Estimated by a model fitted to DFT

Task: estimate the surrogate r2SCAN+rVV10 result for NbP(103) (I4_1md) covered by MnPd(001) (P4/mmm).
Answer: W_sep 3.37 J m-2

Task: estimate the surrogate r2SCAN+rVV10 result for KNbO3(100) (Amm2) covered by GeTe(100) (Fm-3m).
Answer: W_sep 0.28 J m-2

Q: What does surrogate r2SCAN+rVV10 give for I4/mcm CoSn2(101) on Pm-3m ScAl3(100)?
A: The W_sep is 1.74 J m-2.

Q: What does surrogate r2SCAN+rVV10 give for Ni(100) (Fm-3m) covered by YZn(110) (Pm-3m)?
A: The W_sep is 3.92 J m-2.

Task: estimate the surrogate r2SCAN+rVV10 result for P42/mnm TaO2(110) on Pbcm PbO(100) (remark: this method failed a lab check: work of separation).
Answer: W_sep 0.45 J m-2

Task: estimate the surrogate r2SCAN+rVV10 result for Bi2OS2(001) (P4/nmm) covered by Bi2TeO6(010) (Cmce).
Answer: W_sep 0.77 J m-2

Task: estimate the surrogate r2SCAN+rVV10 result for MgCN2(11-20) (R-3m) covered by V3Si(100) (Pm-3n) (remark: this method failed a lab check: work of separation).
Answer: W_sep 1.28 J m-2

Task: estimate the surrogate r2SCAN+rVV10 result for Pm-3m TbZn(111) on P63/mmc BaAgSb(0001) (remark: this method failed a lab check: work of separation).
Answer: W_sep 1.37 J m-2

Task: estimate the surrogate r2SCAN+rVV10 result for BPO4(100) (I-4) covered by IrSi(101) (Pnma) (remark: this method failed a lab check: work of separation).
Answer: W_sep 0.46 J m-2

Q: What does surrogate r2SCAN+rVV10 give for MnTiO3(01-12) (R-3) covered by TbMg(100) (Pm-3m) (remark: this method failed a lab check: work of separation)?
A: The W_sep is 3.14 J m-2.

Task: estimate the surrogate r2SCAN+rVV10 result for Pm-3m YPd3(110) on P63/mmc Be(10-10).
Answer: W_sep 3.65 J m-2

Task: estimate the surrogate r2SCAN+rVV10 result for Pm-3m ThTe(110) on Cmcm NiB(111).
Answer: W_sep 2.46 J m-2

Q: What does surrogate r2SCAN+rVV10 give for Pm-3m NbIr3(100) on Pm-3m TlBr(100) (remark: this method failed a lab check: work of separation)?
A: The W_sep is 1.03 J m-2.

Q: What does surrogate r2SCAN+rVV10 give for TiB(001) (Pnma) covered by TaB(001) (Cmcm)?
A: The W_sep is 4.54 J m-2.

Task: estimate the surrogate r2SCAN+rVV10 result for CrB-type YSi(111) covered by CuZn(110) (remark: this method has passed no lab check, and failed one on pairs that react).
Answer: W_sep 2.11 J m-2

Task: estimate the surrogate r2SCAN+rVV10 result for C2/c Pd5B2(201) on Im-3m Nb(100).
Answer: W_sep 4.09 J m-2

Task: estimate the surrogate r2SCAN+rVV10 result for PtSb(10-10) (P6_3/mmc) covered by FeB(001) (Pnma).
Answer: W_sep 2.28 J m-2

Task: estimate the surrogate r2SCAN+rVV10 result for IrSi(101) (Pnma) covered by V2AlC(0001) (P6_3/mmc).
Answer: W_sep 4.87 J m-2

Q: What does surrogate r2SCAN+rVV10 give for CoSi2(110) (Fm-3m) covered by VRh3(111) (Pm-3m)?
A: The W_sep is 4.61 J m-2.

Task: estimate the surrogate r2SCAN+rVV10 result for ZnO2H2(001) (P2_12_12_1) covered by GaF3(01-12) (R-3c).
Answer: W_sep 1.8 J m-2

Q: What does surrogate r2SCAN+rVV10 give for P63/mmc Hf3Al3C5(0001) on Pm-3m LaCd(111)?
A: The W_sep is 2.39 J m-2.

Task: estimate the surrogate r2SCAN+rVV10 result for InTaO4(010) (P2/c) covered by Ca2Sn(100) (Pnma).
Answer: W_sep 1.6 J m-2

Task: estimate the surrogate r2SCAN+rVV10 result for Al-terminated aluminium diboride-type AlB2(0001) covered by Re(0001) (remark: this method has passed no lab check, and failed one on pairs that react).
Answer: W_sep 4.14 J m-2

Task: estimate the surrogate r2SCAN+rVV10 result for RbLuO2(10-14) (R-3m) covered by Nb2AlC(0001) (P6_3/mmc) (remark: this method failed a lab check: work of separation).
Answer: W_sep 0.95 J m-2

Q: What does surrogate r2SCAN+rVV10 give for HfN(100) (Fm-3m) covered by Al(100) (Fm-3m)?
A: The W_sep is 1.9 J m-2.

Q: What does surrogate r2SCAN+rVV10 give for LaNi2(110) (Fd-3m) covered by Cu(110) (Fm-3m)?
A: The W_sep is 3.56 J m-2.

Q: What does surrogate r2SCAN+rVV10 give for I41md NbAs(101) on P63/mcm Sc5Ge3(10-11)?
A: The W_sep is 2.22 J m-2.

Q: What does surrogate r2SCAN+rVV10 give for Co2Si(001) (Pnma) covered by K(100) (Im-3m)?
A: The W_sep is 1.06 J m-2.

Q: What does surrogate r2SCAN+rVV10 give for YSi2(101) (I4_1/amd) covered by Bi(0001) (R-3m)?
A: The W_sep is 0.74 J m-2.

Task: estimate the surrogate r2SCAN+rVV10 result for MgMoN2(0001) (P6_3/mmc) covered by AlB2(0001) (P6/mmm) (remark: this method failed a lab check: work of separation).
Answer: W_sep 2.58 J m-2

Task: estimate the surrogate r2SCAN+rVV10 result for ScAuSn(100) (F-43m) covered by NdSe(100) (Fm-3m) (remark: this method failed a lab check: work of separation).
Answer: W_sep 1.33 J m-2

Q: What does surrogate r2SCAN+rVV10 give for Ta2O5(100) (C2/c) covered by MoS2(0001) (R3m)?
A: The W_sep is 0.4 J m-2.